Estimated by a model fitted to DFT

{"compound": "P63/mmc InSe(0001) on P-3m1 MgI2(0001)", "method": "ML-r2SCAN+rVV10", "work of separation W_sep [J m-2]": 0.22}
{"compound": "Pnma PdGe(101)/I4/mmm Sr4As2O(001) interface", "method": "ML-r2SCAN+rVV10", "remark": "this method failed a lab check: work of separation", "work of separation W_sep [J m-2]": 1.23}